Approximate values: calculated results with some random noise added.

Applied to a Ga-site vacancy adjacent to an As-on-Ga antisite in zinc blende GaAs (remark: As_Ga–v_Ga(+1) can rearrange into a lower defect; As_Ga–v_Ga can rearrange into a lower defect; v_Ga can rearrange into a lower defect), approximate HSE06 hybrid DFT gives the Eb (energy released on pairing) for Fermi energy at the valence band edge as about 0.56 eV.
Evaluating the maximum E_saddle among steps that move the dopant for As-vacancy-assisted migration of As-site P in zinc blende GaAs (q = +1) with approximate HSE06 hybrid DFT gives about 2.9 eV.
Note that the approximate HSE06 with spin–orbit coupling ΔΦBn for wide sample 3 of the a-Ti0.50(Si,Ge)0.50/Si0.5Ge0.5 contact stack with Se in place of Ge in the film (site 3, coordination shell of 4 Ti and 3 Si) is -0.01 eV.
According to approximate r2SCAN+rVV10, the reversible work per unit area to separate the interface into two free surfaces for a film of W(110) on Sc-terminated ScB2(0001) equals 4.4 J m-2.
For Ge incorporated on the Al sublattice adjacent to F incorporated on the O sublattice in sapphire (Al2O3), the lowest energy found relative to the nearest-neighbour configuration for defects 3.56 Å apart in charge state +2 at the approximate r2SCAN meta-GGA level of theory is about -0.2 eV.
Modelling the Se-on-Si substitution with 6 Ti and 1 Si neighbours in the film of the a-Ti0.50Si0.50-on-Si contact (site 4, sample 6) with approximate HSE06 with spin–orbit coupling, one finds that the ΔΦBn is 0.1 eV.
The approximate r2SCAN with HSE06 band edges functional places the electron Schottky barrier for the PdSb2/GaAs(001) interface (remark: this method failed its lab check) at 0.56 eV.
For Ti incorporated on the Hf sublattice adjacent to B incorporated on the Si sublattice in zircon-type HfSiO4, we find the approximate PBE0 Eb (energy released on pairing) for B_Si′ + Ti_Hf′′ ⇌ (B_Si–Ti_Hf)′′′ to be -0.56 eV.
The approximate r2SCAN meta-GGA result for the maximum E_saddle among steps that move the dopant of Nb migration by the vacancy mechanism in Al (Fm-3m, fcc, on Al's site, paired with a vacancy of Al) is 1.98 eV.
Checked the approximate PBE0 trap level Et − Ev (0/2−) for Nb on Hf's site next to Sn on Hf's site in monoclinic HfO2 (P21/c) and got 5.41 eV.
In this work, the CBO (In0.125Ga0.875Sb relative to Hg0.4375Cd0.1875Mg0.375Se0.9375Te0.0625) for the Hg0.4375Cd0.1875Mg0.375Se0.9375Te0.0625/InGaSb (In content 12.5%) interface, coherently strained to (110)-oriented GaSb (remark: this method failed a lab check: barrier for electrons) at the approximate HSE06 with spin–orbit coupling level is about 0.4 eV.
The approximate r2SCAN+rVV10 with HSE06 band edges prediction for the VBO (Cu3VSe4 relative to InGaP2) of sulvanite-type Cu3VSe4(110) on top of tetragonal InGaP2(112) [zincblende (110)] is 0.29 eV.
System: Be substituting for Al or In at the In0.5Al0.5As/InP(001) interface (1.43·10¹⁴ at./cm²); functional: approximate r2SCAN meta-GGA; energy at the Al site in the second atomic layer of In0.5Al0.5As relative to the main interface site: 0.0 eV.
Within the approximate r2SCAN (VASP, on a learned potential's structure, cutoff ev: 450, mesh ang: 32, semicore: True) approximation, the GB segregation energy E_seg per defect for the Rh Σ13(134) GB + S_i (site 3) takes the value -2.9 eV.
Approximate r2SCAN+rVV10 predicts the work per unit area to separate the interface into two free surfaces for P21/c ZnAs2(100) on P-3m1 Sm2O2Se(01-11) to be about 0.3 J m-2.
